Properties predicted by machine learning for real and hypothetical materials (not simulated directly).

Compound, Space group, Case, Method, Surface energy γ [J m-2]
Cu3Ca2TaO6, C2/m, (130) surface, ML-r²SCAN, 0.80